Properties predicted by machine learning for materials that may not exist:

Q: What does ML-r2SCAN+rVV10 with HSE06 band edges give for Cmcm CaSO4(100)/6H SiC(0001)B?
A: The valence band offset ΔEv (positive if lower in SiC) is -3.23 eV.

Q: What does ML-r2SCAN+rVV10 with HSE06 band edges give for P-4m2 InGaSb2(100) [zincblende (110)] on Cmc21 Bi2GeO5(110)?
A: The valence band offset ΔEv (positive if lower in Bi2GeO5) is 2.77 eV.

Q: What does ML-r2SCAN+rVV10 with HSE06 band edges give for Fm-3m GeTe(110)/Pnma MgB4(001), fit 3?
A: The valence band offset ΔEv (positive if lower in MgB4) is -0.16 eV.

Task: estimate the ML-r2SCAN+rVV10 with HSE06 band edges result for P3221 SiO2(10-10)/Ia-3 Lu2O3(100), fit 2.
Answer: valence band offset ΔEv (positive if lower in Lu2O3) -1.64 eV

Q: What does ML-r2SCAN+rVV10 with HSE06 band edges give for Fm-3m BaF2(110)/I41/amd TiO2(112)?
A: The valence band offset ΔEv (positive if lower in TiO2) is -1.24 eV.

Q: What does ML-r2SCAN+rVV10 with HSE06 band edges give for I4/mmm SnF4(001)/Pm-3m SrZrO3(100), fit 3?
A: The valence band offset ΔEv (positive if lower in SrZrO3) is -4.63 eV.

Q: What does ML-r2SCAN+rVV10 with HSE06 band edges give for P42/nmc ZrO2(100)/F-43m ZnTe(100)?
A: The valence band offset ΔEv (positive if lower in ZnTe) is -3.56 eV.

Q: What does ML-r2SCAN+rVV10 with HSE06 band edges give for Fm-3m KCl(110)/C2/m Ga2O3(100)?
A: The valence band offset ΔEv (positive if lower in Ga2O3) is 0.00 eV.

Task: estimate the ML-r2SCAN+rVV10 with HSE06 band edges result for Pnnm PtO2(100) on P4/nmm LaSF(001).
Answer: valence band offset ΔEv (positive if lower in LaSF) 0.44 eV

Q: What does ML-r2SCAN+rVV10 with HSE06 band edges give for F-43m BP(110) on Pnma MoO3(100), fit 2?
A: The valence band offset ΔEv (positive if lower in MoO3) is 2.16 eV.

Q: What does ML-r2SCAN+rVV10 with HSE06 band edges give for Pnnm CaBr2(010)/I4/mmm SrO2(001)?
A: The valence band offset ΔEv (positive if lower in SrO2) is -1.18 eV.

Task: estimate the ML-r2SCAN+rVV10 with HSE06 band edges result for Fddd RuAl2(001)/P63mc BeO(10-10), fit 3.
Answer: valence band offset ΔEv (positive if lower in BeO) 4.96 eV

Q: What does ML-r2SCAN+rVV10 with HSE06 band edges give for P63mc BeO(0001)A/Fd-3m Si(110), fit 2?
A: The valence band offset ΔEv (positive if lower in Si) is -4.60 eV.

Q: What does ML-r2SCAN+rVV10 with HSE06 band edges give for Pnma BaBr2(101)/P42/mnm SnO2(110), fit 4?
A: The valence band offset ΔEv (positive if lower in SnO2) is 0.90 eV.

Task: estimate the ML-r2SCAN+rVV10 with HSE06 band edges result for Pnma SrZrO3(001)/Amm2 SrZrO3(010), fit 3.
Answer: valence band offset ΔEv (positive if lower in the substrate) -0.10 eV

Q: What does ML-r2SCAN+rVV10 with HSE06 band edges give for P-4m2 AlInP2(100) [zincblende (110)]/F-43m SiC(110)?
A: The valence band offset ΔEv (positive if lower in SiC) is 0.67 eV.

Task: estimate the ML-r2SCAN+rVV10 with HSE06 band edges result for Pnma Li3PO4(101)/Fm-3m SrCl2(110).
Answer: valence band offset ΔEv (positive if lower in SrCl2) -0.37 eV

Q: What does ML-r2SCAN+rVV10 with HSE06 band edges give for R-3m TlBiS2(01-12)/I-42m Cu2ZnGeSe4(001)?
A: The valence band offset ΔEv (positive if lower in Cu2ZnGeSe4) is -0.35 eV.

Q: What does ML-r2SCAN+rVV10 with HSE06 band edges give for P4/ncc Sr3SiO5(110)/P21/c WOC(100)?
A: The valence band offset ΔEv (positive if lower in WOC) is -0.55 eV.

Task: estimate the ML-r2SCAN+rVV10 with HSE06 band edges result for Pca21 Bi2MoO6(100)/Pnnm PtO2(100).
Answer: valence band offset ΔEv (positive if lower in PtO2) -0.78 eV

Task: estimate the ML-r2SCAN+rVV10 with HSE06 band edges result for Cmcm NaAlF4(010) on Pbca HfO2(011).
Answer: valence band offset ΔEv (positive if lower in HfO2) -3.22 eV

Q: What does ML-r2SCAN+rVV10 with HSE06 band edges give for P63/mmc MnTe(0001)/R-3m KSmS2(0001) (remark: 4f levels left out)?
A: The valence band offset ΔEv (positive if lower in KSmS2) is -0.75 eV.

Task: estimate the ML-r2SCAN+rVV10 with HSE06 band edges result for F-43m SiGe(110)/Pnma YCrO3(110).
Answer: valence band offset ΔEv (positive if lower in YCrO3) 2.79 eV

Task: estimate the ML-r2SCAN+rVV10 with HSE06 band edges result for Pnma TlF3(010)/P63/mmc Al5C3N(0001).
Answer: valence band offset ΔEv (positive if lower in Al5C3N) -3.49 eV